crystal  space group  case  functional  remark  transition level above valence band (+1/0) [eV]
In3AlO6  R-3  Si on Al's site  ML-HSE  further charges may be stable  3.34
Dy4Bi2S9  Pnma  S on Dy's site  ML-HSE  further charges may be stable; 4f levels left out  0.77
In2GeS  I-42d  O on Ge's site  ML-HSE  further charges may be stable  0.59
Ag2VO2(AsO4)  P-1  Tb dopant on an Ag site  ML-r2SCAN with HSE06 band edges  further charges may be stable; 4f levels left out  2.34
BaClO2Sb  #63  Cl on the O site (ClO)  ML-r2SCAN with HSE06 band edges  further charges may be stable  2.86
yttrium sesquioxide (Y2O3)  #62  C substituting for O (CO)  ML-DD-RSH-CAM  further charges may be stable  3.74
Sc4O3N2  Cmcm  O vacancy  ML-DD-RSH-CAM  further charges may be stable  2.60
BNbO4  #12  interstitial O (O_i)  ML-HSE  further charges may be stable  1.92